orthorhombic KMoO6P (Pnma) by ML-r2SCAN + SOC -> spin-splitting coefficient αVB 0.000 eV Å
triclinic GaSHSe (P1) by ML-r2SCAN + SOC -> spin-splitting coefficient αVB 0.149 eV Å
monoclinic Cr2SiOSe4 (C2/m) by ML-r2SCAN + SOC -> spin-splitting coefficient αVB 0.000 eV Å
monoclinic Mo2Cs3O8H (C2/m) by ML-r2SCAN + SOC -> spin-splitting coefficient αVB 0.000 eV Å